Surrogate-model predictions

Compound & Space group & System & Functional & Remark & Result \\
\hline
wurtzite GaN & P63mc & Ta on the Ga sublattice adjacent to the Hf_Ga substitutional defect & ML-HSE06 & shallow levels aren't counted & E(+3/+2) − E_VBM 1.95 eV \\
HfSiO4 & I41/amd & complex of a vacancy left by a missing Hf atom and one K atom in place of a host Si atom at nearest-neighbour separation & ML-estimated HSE06 & - & binding energy for all-neutral constituents 4.46 eV \\
fluorite CeO2 & - & Cl substituting for O next to Si replacing an O atom & ML-HSE06 & shallow levels aren't counted & transition level for +1/0 relative to the VBM 2.69 eV \\
alpha-quartz SiO2 & P3221 & nearest-neighbor pair of interstitial H and interstitial C & ML-HSE06 & shallow levels aren't counted & energy of the +1/0 transition above the valence band top 3.87 eV \\
zinc-blende GaP & - & substitutional Br on the P site and the As_P substitutional defect side by side & estimated HSE06 & - & binding energy with pair and constituents neutral 0.09 eV \\
InGaZnO4 & P2/m & nearest-neighbor pair of Si substituting for Zn and Be in place of one Ga atom, an ordered alloy & ML-HSE06 & - & binding energy with the Fermi level at the valence band's top -0.05 eV \\
HfO2 & Pca21 & complex of substitutional boron on the hafnium sublattice and magnesium in place of one hafnium atom & estimated HSE06 & shallow levels aren't counted & (-4/-5) level measured from the valence band maximum 5.79 eV \\
BeO & P63mc & Pt_int in the +1 charge state, wurtzite & ML-r2SCAN & - & migration barrier 1.31 eV \\
4H-SiC & - & defect pair of Se incorporated on the C sublattice and vanadium incorporated on the Si sublattice & ML-predicted hybrid DFT (HSE06) & - & binding energy (positive if they attract) (Se_C(+1) + vanadium_Si(-1) → Se_C–vanadium_Si(0)) 1.66 eV \\
zinc-blende GaSb & F-43m & vacancy on the Ga sublattice as a nearest neighbour of the N interstitial & surrogate HSE06 & - & binding energy, neutral complex from neutral partners 1.57 eV \\
germanium & - & interstitial Na as a nearest neighbour of a single P atom replacing Ge & estimated HSE06 & shallow levels aren't counted & +2/0 ionization level above the VBM 0.52 eV \\
bulk 2H-WSe2 & - & interstitially diffusing Ba in charge state +2 & ML-estimated r2SCAN & - & kinetic barrier to long-range diffusion 1.65 eV \\
ZnO & P63mc & +4 state of the S interstitial, wurtzite & surrogate HSE06 & - & migration barrier 1.66 eV \\
monoclinic ZrO2 & P21/c & Ba on Zr's site next to interstitial Ni & ML-predicted HSE06 & shallow levels aren't counted & thermodynamic charge transition level (0/-1) from the valence band 2.68 eV \\
cubic diamond (C) & - & single H interstitial immediately neighbouring K at an interstitial site & ML-estimated HSE06 & shallow levels aren't counted & ε(+1/0) − E_V 2.34 eV \\
β-Ga2O3 & - & Fe_Ga-Ti_Ga complex & estimated HSE06 & - & binding energy (positive if they attract) (between neutral defects) 0.29 eV \\
WC-type TaN & - & Au_N with a neighbouring V_N & surrogate r2SCAN & - & long-range migration barrier 5.05 eV \\
Si & Fd-3m & Zr migration by the interstitial mechanism, diamond-cubic, charge 0 & ML-predicted r2SCAN & - & energy barrier for diffusion (excluding formation) 2.21 eV \\
zinc-blende InP & F-43m & Mg at an In site beside Cu at an In site & estimated HSE06 & shallow levels aren't counted & ε(-1/-2) referenced to the valence band edge 0.51 eV \\
alpha-quartz GeO2 & P3121 & missing Ge atom beside substitutional Ti on the Ge sublattice & surrogate HSE06 & shallow levels aren't counted & (+1/0) level measured from the valence band maximum 1.13 eV \\
β-Si3N4 & - & Sb-on-Si substitution immediately neighbouring a single Ga atom replacing Si & surrogate HSE06 & - & pair binding energy for a Fermi level at the conduction band's bottom -1.24 eV \\
theta-Al2O3 & - & 1NN complex of Hf on the Al sublattice with one Nb atom in place of a host Al atom & ML-HSE06 & - & binding energy of the +1 complex 0.44 eV \\
zinc-blende SiGe & F-43m & first-neighbour pair formed by the Fe_Ge substitutional defect and the Sb_Si substitutional defect, an ordered alloy & ML-predicted HSE06 & - & complex binding energy with E_F at the valence band's top 0.18 eV \\
MoS2 & - & diffusing Al interstitials carrying total charge +3, bulk 2H & estimated r2SCAN & - & energy barrier for diffusion (excluding formation) 1.26 eV \\
zinc-blende ZnSe & - & interstitial Hf atoms with charge 0 & ML-predicted r2SCAN & - & activation energy for migration 1.34 eV \\
w-AlN & - & complex of the H_i defect and C on the Al sublattice at nearest-neighbour separation & estimated HSE06 & - & binding energy (positive if they attract) (C_Al(+1) + H_i(+1) → C_Al–H_i(+2)) 1.14 eV \\
romarchite (SnO) & - & single Ba atom replacing Sn and Ge substituting for Sn on neighbouring sites & ML-predicted HSE06 & - & binding energy associated with Ba_Sn(0) + Ge_Sn(0) → Ba_Sn–Ge_Sn(0) 0.15 eV \\
TiO2 & I41/amd & Fe on Ti moving with a neighbouring V_Ti, q = -3, anatase & surrogate r2SCAN & - & migration barrier 2.2 eV \\
antiferrodistortive SrTiO3 & - & single Al atom replacing Ti and Be at a site normally held by Ti on neighbouring sites & ML-predicted HSE06 & shallow levels aren't counted & transition level for -1/-3 relative to the VBM 1.04 eV \\
fcc Pt & - & Pt-site Sb with an adjacent Pt vacancy & estimated r2SCAN & - & migration barrier 1.28 eV \\
bixbyite In2O3 & - & Sc_In-N_i complex & estimated HSE06 & shallow levels aren't counted & energy of the +2/+1 transition above the valence band top 1.31 eV \\
CaF2 & - & Si_Ca with a neighbouring V_Ca [0], fluorite-type & ML-r2SCAN & - & migration barrier 2.02 eV \\